Rough figures, taken from calculations and perturbed at random.

Applied to monolayer WS2 stacked on monolayer BiTeBr (remark: this method failed a lab check: barrier for holes), approximate r2SCAN+rVV10 with HSE06 band edges gives the valence band offset (BiTeBr relative to WS2) as about -1.0 eV.
Modelling monolayer BiTeBr stacked on monolayer BiI3 (remark: this method failed a lab check: barrier for holes) with approximate r2SCAN+rVV10 with HSE06 band edges, one finds that the valence band offset (BiI3 relative to BiTeBr) is about -0.2 eV.
The approximate r2SCAN+rVV10 with HSE06 band edges prediction for the valence band offset (ZnPS3 relative to MoTe2) of monolayer MoTe2 stacked on monolayer ZnPS3 (remark: this method failed a lab check: barrier for holes) is about -1.59 eV.
The valence band offset (Bi2Te2S relative to BN) that approximate r2SCAN+rVV10 with HSE06 band edges assigns to monolayer BN stacked on monolayer Bi2Te2S (remark: this method failed a lab check: barrier for holes) is 1.34 eV.
Modelling Mo0.25W0.75Te2 on PtTeS (remark: unreliable, as it has next to no gap; this method failed a lab check: barrier for holes) with approximate r2SCAN+rVV10 with HSE06 band edges, one finds that the valence band offset (PtTeS relative to Mo0.25W0.75Te2) is -1.1 eV.
The valence band offset (MoSi2N4 relative to WSi2N4) obtained with approximate r2SCAN+rVV10 with HSE06 band edges for monolayer WSi2N4 stacked on monolayer MoSi2N4 (remark: this method failed a lab check: barrier for holes) is 0.1 eV.
Estimated valence band offset (ZrSSe relative to ZnPS3) for monolayer ZnPS3 stacked on monolayer ZrSSe (remark: this method failed a lab check: barrier for holes) (approximate r2SCAN+rVV10 with HSE06 band edges): 0.22 eV.
